Machine-learning estimates, not calculations

## gallium antimonide-I, Te substituting for Sb adjacent to interstitial vanadium
ML-estimated DFT-HSE06 results
remark: shallow levels aren't counted
(0/+1) donor level above the valence band: 0.63 eV

## tetragonal STO in I4/mcm, Cl substituting for O adjacent to Cu substituting for Ti (Cl_O–Cu_Ti)
ML-predicted DFT-HSE06 results
binding energy E_b for Cl_O^{+1} + Cu_Ti^{0} ⇌ (Cl_O–Cu_Ti)^{+1} (> 0 is attractive): 0.67 eV

## polar orthorhombic hafnia in Pca21, P_i migration, charge state +3
ML-estimated DFT-r2SCAN results
migration barrier: 1.44 eV

## wurtzite zinc oxide in P63mc, interstitial Cr adjacent to interstitial Cu (Cr_i–Cu_i)
ML-estimated DFT-HSE06 results
remark: shallow levels aren't counted
(+4/+5) transition level above the valence band: 0.17 eV

## rhombohedral LAO in R-3c, Cr_i migration, charge state +2
ML-estimated DFT-r2SCAN results
migration barrier: 1.73 eV

## diamond (carbon), Br at a substitutional site adjacent to P at a substitutional site (Br_C–P_C)
surrogate DFT-HSE06 results
remark: shallow levels aren't counted
(-2/-1) double acceptor level above the valence band: 5.09 eV

## wurtzite gallium nitride in P63mc, vacancy-mediated Te diffusion on the N sublattice, charge state +2
estimated DFT-r2SCAN results
migration barrier: 4.34 eV

## InGaZnO4 (IGZO) in P2/m, Cd substituting for In adjacent to Sn substituting for In (Cd_In–Sn_In), an ordered alloy
ML-estimated DFT-HSE06 results
remark: shallow levels aren't counted
(0/+1) donor level below the conduction band: 2.72 eV

## corundum aluminum oxide in R-3c, vacancy-mediated Na diffusion on the Al sublattice, charge state -5
ML-estimated DFT-r2SCAN results
migration barrier: 2.48 eV

## C-type scandia, Ag substituting for Sc adjacent to Se substituting for O (Ag_Sc–Se_O)
ML-estimated DFT-HSE06 results
binding energy E_b for Ag_Sc^{0} + Se_O^{+4} ⇌ (Ag_Sc–Se_O)^{+4} (> 0 is attractive): 2.11 eV

## anatase titanium dioxide, Cl substituting for O adjacent to interstitial Cl (Cl_O–Cl_i)
estimated DFT-HSE06 results
binding energy E_b for Cl_O^{+1} + Cl_i^{0} ⇌ (Cl_O–Cl_i)^{+1} (> 0 is attractive): 0.13 eV

## bulk 2H-tungsten diselenide in P63/mmc, interstitial vanadium diffusion, charge state +2
ML-DFT-r2SCAN results
migration barrier: 1.45 eV

## h-boron nitride, antisite B on the N sublattice adjacent to Zr substituting for B (B_N–Zr_B)
ML-estimated DFT-HSE06 results
remark: shallow levels aren't counted
(-1/0) acceptor level above the valence band: 3.14 eV

## HfZrO4 in Pc, Y on Hf's site next to interstitial Mn, an ordered alloy
ML-DFT-HSE06 results
remark: shallow levels aren't counted
(+1/+2) double donor level above the valence band: 2.3 eV

## 4H-silicon carbide in P63mc, B substituting for C adjacent to Mg substituting for Si (B_C–Mg_Si)
ML-estimated DFT-HSE06 results
remark: shallow levels aren't counted
(-1/0) acceptor level above the valence band: 0.86 eV

## bixbyite yttria, Ag substituting for Y adjacent to Ga substituting for Y (Ag_Y–Ga_Y)
ML-estimated DFT-HSE06 results
remark: shallow levels aren't counted
(-3/-2) triple acceptor level above the valence band: 5.52 eV

## c-silicon, Cr at a substitutional site adjacent to Te at a substitutional site (Cr_Si–Te_Si)
ML-predicted DFT-HSE06 results
binding energy E_b for neutral pair from neutral constituents (> 0 is attractive): 0.98 eV

## β-gallium(III) oxide, Si substituting for O adjacent to interstitial Li (Si_O–Li_i)
ML-DFT-HSE06 results
binding energy E_b for Fermi level in the middle of the gap (> 0 is attractive): -0.54 eV

## zinc-blende GaAs in F-43m, interstitial H next to interstitial Li
ML-DFT-HSE06 results
binding energy E_b for neutral pair from neutral constituents (> 0 is attractive): 1.69 eV

## HfSiO4 in I41/amd, C on O's site next to N on O's site
estimated DFT-HSE06 results
binding energy E_b for neutral pair from neutral constituents (> 0 is attractive): 2.38 eV

## La2O3 in P-3m1, Br migration by the vacancy mechanism, hexagonal, on O's site, paired with a vacancy of O, charge +1
ML-estimated DFT-r2SCAN results
migration barrier: 2.71 eV

## 2H-aluminum nitride, Cl substituting for N adjacent to Mg substituting for Al (Cl_N–Mg_Al)
estimated DFT-HSE06 results
binding energy E_b for Fermi level at the conduction band minimum (> 0 is attractive): 0.54 eV

## ZnSe in F-43m, P migration by the interstitial mechanism, zinc-blende, charge +1
surrogate DFT-r2SCAN results
migration barrier: 0.72 eV

## beta-Si3N4 in P63/m, P on Si's site next to Zn on Si's site
ML-DFT-HSE06 results
binding energy E_b for P_Si^{+1} + Zn_Si^{-1} ⇌ (P_Si–Zn_Si)^{0} (> 0 is attractive): 0.95 eV